Machine-learning estimates, not calculations

| Crystal | Space group | Case | Method | Remark | Result |
|---|---|---|---|---|---|
| cubic indium oxide | - | pair made of a Cl atom occupying an O lattice site and a Cd atom occupying an In lattice site | ML-estimated HSE06 | - | E_bind for neutral defects (> 0 is attractive) 2.71 eV |
| HfSiO4 (hafnium silicate) | I41/amd | pair made of a P atom occupying a Si lattice site and a Ge atom occupying a Si lattice site | ML-estimated HSE06 | shallow levels aren't counted | charge-state transition level (+/-) referenced to the VBM 5.54 eV |
| HfO2 | Pca21 | Nb on Hf's site next to a vacancy of O | ML-HSE06 | - | E_bind for Fermi level at the host's own trapped hole's level (> 0 is attractive) 0.01 eV |
| InGaZnO4 (IGZO) | P2/m | pair made of the H interstitial and a Mg atom occupying a Zn lattice site, chemically ordered alloy | ML-HSE06 | - | E_bind for Fermi level in the middle of the gap (> 0 is attractive) 0.03 eV |
| wurtzite beryllium oxide | P63mc | pair made of a Na atom occupying a Be lattice site and a Li atom occupying a Be lattice site | ML-HSE06 | - | E_bind for Fermi level at the valence band maximum (> 0 is attractive) 0.71 eV |
| zinc blende indium phosphide | F-43m | pair made of the C interstitial and a Zr atom occupying an In lattice site | estimated HSE06 | - | E_bind for Fermi level at the conduction band minimum (> 0 is attractive) 0.84 eV |
| α-alumina | R-3c | pair made of the Mn interstitial and a Ca atom occupying an Al lattice site | ML-HSE06 | shallow levels aren't counted | charge-state transition level (-/2-) referenced to the VBM 7.56 eV |
| WS2 | P63/mmc | Cl migration by the interstitial mechanism, bulk 2H, charge -1 | estimated r²SCAN | - | migration barrier 1.02 eV |
| α-SnO | P4/nmm | Ga on Sn's site next to Nb on Sn's site | surrogate HSE06 | shallow levels aren't counted | charge-state transition level (+/0) referenced to the VBM 0.01 eV |
| β-silicon nitride | - | pair made of the H interstitial and a Be atom occupying a Si lattice site | ML-estimated HSE06 | shallow levels aren't counted | charge-state transition level (-/3-) referenced to the VBM 5.03 eV |
| alpha-quartz silica | - | pair made of the Li interstitial and a Te atom occupying an O lattice site | surrogate HSE06 | shallow levels aren't counted | charge-state transition level (2+/+) referenced to the VBM 0.88 eV |
| wurtzite gallium nitride | P63mc | pair made of the Na interstitial and the C interstitial | ML-predicted HSE06 | - | E_bind for C(i)^× + Na(i)^• ⇌ (C(i)-Na(i))^• (> 0 is attractive) 0.49 eV |
| monoclinic gallium oxide | - | pair made of a Zr atom occupying a Ga lattice site and a Sr atom occupying a Ga lattice site | ML-predicted HSE06 | shallow levels aren't counted | charge-state transition level (+/0) referenced to the VBM 0.6 eV |
| anatase titanium dioxide | I41/amd | pair made of the Fe interstitial and an Y atom occupying a Ti lattice site | surrogate HSE06 | - | E_bind for Y(Ti)′ + Fe(i)^••• ⇌ (Y(Ti)-Fe(i))^•• (> 0 is attractive) 0.35 eV |
| m-zirconia | - | pair made of a Fe atom occupying a Zr lattice site and a Ca atom occupying a Zr lattice site | estimated HSE06 | - | E_bind for Ca(Zr)′′ + Fe(Zr)′′ ⇌ (Ca(Zr)-Fe(Zr))′′′′ (> 0 is attractive) -0.61 eV |
| ordered Hf0.5Zr0.5O2 | Pc | pair made of a Re atom occupying a Hf lattice site and a C atom occupying a Hf lattice site, chemically ordered alloy | surrogate HSE06 | - | E_bind for C(Hf)^••• + Re(Hf)^••• ⇌ (C(Hf)-Re(Hf))^•••••• (> 0 is attractive) -0.35 eV |
| MoS2 (molybdenum disulfide) | P63/mmc | H diffusing interstitially, bulk 2H, charge state +1 | ML-predicted r²SCAN | - | migration barrier 0.57 eV |
| 4H-SiC | P63mc | F on C's site next to interstitial Cl | ML-HSE06 | - | E_bind for Fermi level in the middle of the gap (> 0 is attractive) 2.21 eV |
| CaF2 | Fm-3m | Ge migration by the vacancy mechanism, fluorite-type, on Ca's site, paired with a vacancy of Ca, charge -2 | ML-HSE06 | - | migration barrier 1.8 eV |
| ZnSe (zinc selenide) | F-43m | Ga diffusing interstitially, zinc-blende, charge state -1 | ML-estimated r²SCAN | - | migration barrier 0.97 eV |
| Cu | Fm-3m | Fe migration by the vacancy mechanism, fcc, on Cu's site, paired with a vacancy of Cu | ML-estimated r²SCAN | - | migration barrier 0.79 eV |
| Y3Al5O12 (YAG) | Ia-3d | Ge diffusing interstitially, garnet, charge state -2 | ML-estimated r²SCAN | - | migration barrier 0.82 eV |
| zinc-blende ZnS | F-43m | Nb on Zn's site next to Ta on Zn's site | ML-estimated HSE06 | shallow levels aren't counted | charge-state transition level (2+/+) referenced to the VBM 2.01 eV |
| Ge (germanium) | Fd-3m | vacancy-mediated I diffusion on the Ge sublattice, diamond-cubic, charge state +1 | estimated HSE06 | - | migration barrier 1.51 eV |